The following values are all machine-learning estimates of the named functional's results, rather than calculations or measurements. Some random noise has been added.

Using surrogate HSE06, we find that the pairing energy (isolated neutral defects minus neutral pair, positive if bound) for a defect pair in bulk 2H-MoS2 with the Zn interstitial next to an interstitial Ag atom is 0.6 eV.
Question: For a single Cr interstitial bound to a vacant site bordered by three Sb in substitutional positions in silicon, what is the attachment energy (one extra neutral interstitial joining a neutral cluster, positive if bound) in surrogate HSE06? Answer: 1.8 eV.
Within the surrogate r2SCAN approximation, the minimum segregation energy (interface minus semiconductor interior, at the most favourable site) for the Na interstitial at the Si(001) face beneath a layer of amorphous In0.9P0.1O1.6 (remark: an idealized interface; a learned potential made the glass) takes the value -3.7 eV.
Here the defect binding energy (pair and separate parts all uncharged, positive means bound) for the Ru_i defect immediately neighbouring a single H interstitial in SiGe (F-43m) is given by surrogate HSE06 as 1.47 eV.
According to surrogate HSE06, the binding energy (separated minus paired, all defects neutral) for the V_Mo defect in the first coordination shell of the Sc-on-Te substitution in monolayer MoTe2 equals 3.04 eV.
Using surrogate r2SCAN+rVV10, we find that the work of separation for the Re(0001)-on-wolframite-type MgWO4(-111) interface carrying an amount of H equivalent to 0.68 ML (remark: this method failed a lab check: a work of adhesion's change between two substrates) is 0.4 J/m2.
In the case of substitutional As at the amorphous Mg0.8Al0.2O1.1/Si(001) interface (remark: an idealized interface; a learned potential made the glass), the dopant segregation energy (best interface site relative to the semiconductor interior, negative if the interface is preferred) from surrogate r2SCAN is -0.5 eV.
Note that the surrogate r2SCAN segregation energy (best interface site versus semiconductor bulk, negative values favour pile-up) for one Zr atom in an interstitial position located at the Si(001)/PtSn2 boundary (remark: an idealized interface) is -2.5 eV.
Evaluating the best-site segregation energy (interface minus semiconductor interior) for interstitial Co sitting between the YS (relaxed from COD 1539528) film and the Si(111) surface (remark: an idealized interface) with surrogate r2SCAN gives -1.0 eV.
For reference, the surrogate HSE06 pair binding strength (energy by which the neutral pair lies below its separate neutral constituents) for one O atom in place of a host Si atom in the first coordination shell of substitutional Mn on the Si site in Si is 1.9 eV.
The entry for a film of Sb(0001) on Mo-ended Mo3Si(001) (A15 structure) with a sheet density of 7.4e14 B atoms per cm² at the interface (remark: not checked against measurements) records the surrogate r2SCAN relaxed separation energy per unit area as 1.2 J/m2.
Property: overall binding energy; system: a vacant site bordered by one In and three Mg in substitutional positions in Si (Fd-3m) (remark: all defects neutral); surrogate HSE06 value: 6.7 eV.
The surrogate HSE06 result for the cluster binding energy (isolated neutral vacancy and dopants minus the neutral cluster) of the vacancy-dopant cluster N2SiV in germanium is 3.21 eV.
The surrogate HSE06 number for the overall binding energy of a cluster of one Se and two Te substituted next to a vacancy in silicon (remark: all defects neutral) is about 8.5 eV.
The best-site segregation energy obtained with surrogate r2SCAN for substitutional Sn on the Si site at the boundary between SiGe(001) and a film of Ti2Pd (remark: an idealized interface) is about 0.1 eV.
System: a film of TiN(001) on ilmenite-type ZnTiO3(10-14) with an amount of Cl equivalent to 0.58 ML at the interface (remark: not checked against measurements); functional: surrogate r2SCAN; work of separation after relaxation: 0.11 J/m².
